Read every value below as a machine-learned estimate of what the stated method would give, not as a calculation or measurement. Some random noise has been added.

The ML-predicted r2SCAN best-site segregation energy (interface minus semiconductor interior) for a single Cr interstitial placed at the HfSi (FeB type)-on-SiGe(001) interface (remark: an idealized interface) is -2.6 eV.
The bulk-to-interface segregation energy for an interstitial Mn atom placed at the CoSi2-on-Si(110) interface (remark: an idealized interface), according to ML-predicted r2SCAN, is -3.1 eV.
The segregation energy per dopant atom for one Sb atom in place of a host Si atom at the plane of contact between Y (hcp) and Si(110) (remark: an idealized interface), according to ML-predicted r2SCAN, is about -1.1 eV.
According to ML-predicted r2SCAN, the solute segregation energy (energy with the dopant at its preferred interface site less that with it in the semiconductor) for the Sn-on-Si substitution at the Cu/Si(110) interface (remark: an idealized interface) equals 0.0 eV.
Result for a single Ta interstitial at the Si(111) face beneath a layer of LaH2 (relaxed from COD 1538926) (remark: an idealized interface), ML-predicted r2SCAN level, segregation energy (final minus initial energy as the dopant leaves the semiconductor interior for the best interface site): -0.86 eV.
Result for the Sn_Ge substitutional defect at the plane of contact between W and Ge(110) (remark: an idealized interface), ML-predicted r2SCAN level, segregation energy: -0.3 eV.
The ML-predicted r2SCAN prediction for the bulk-to-interface transfer energy (dopant energy at the best interface site minus that in the semiconductor) of vanadium at an interstitial site located at the Si(001)/BaSi6 boundary (remark: an idealized interface) is about -1.6 eV.
In the ML-predicted r2SCAN description of a single Mg atom replacing Si at the Pd2Si/SiGe(110) interface (remark: an idealized interface), the segregation energy per dopant atom is about -2.62 eV.
For S at a site normally held by Si located at the SiGe(001)/amorphous Y2O3 boundary (remark: an idealized interface; a learned potential made the glass), the interfacial segregation energy at the ML-predicted r2SCAN level of theory is -2.1 eV.
ML-predicted r2SCAN predicts the dopant segregation energy for one Zr atom in an interstitial position at the Si(001) face beneath a layer of Yb (remark: an idealized interface) to be -0.18 eV.
Q: What is the ML-predicted r2SCAN segregation energy (best interface site versus semiconductor bulk, negative values favour pile-up) for the Mn interstitial sitting between the Au film and the Si(111) surface (remark: an idealized interface)? A: about -1.1 eV.
Result for an interstitial Ag atom where Ru (hcp) meets Si(111) (remark: an idealized interface), ML-predicted r2SCAN level, energy of segregation (dopant at the optimal interface site minus dopant in the semiconductor): -1.8 eV.
The ML-predicted r2SCAN functional places the best-site segregation energy for one Se atom in place of a host Ge atom at the boundary between Ge(110) and a film of Er3Si5 (remark: an idealized interface) at about -4.0 eV.
